Estimates, from a fitted model

Columns: ML-estimated band gap [eV]; ML-estimated formation energy [eV/at.]; ML-estimated Debye temperature [K]; ML-estimated incompressibility [gigapascals]; ML-estimated volume per atom [Å³]
Mg2As0.84P1.16O7 = 6.5 -2.60 613 111 11.1
SbSe0.05S0.95I = 1.9 -0.31 147 20.1 30
Co2Ti2S2O5 = 1.3 -2.07 447 118 12.5
Ag2CdSiSe4 = 2.0 -0.43 184 52 25
Na0.5Ge0.2Si0.8Pb1.75S4 = 2.2 -0.72 201 32.7 24
Ga1.7Cu0.3S2.95 = 2.5 -0.88 319 55 21
KZn2BO3I2 = 5.4 -1.83 193 26.2 24
Nd2MgMnO6 = 2.4 -3.17 480 160 11.4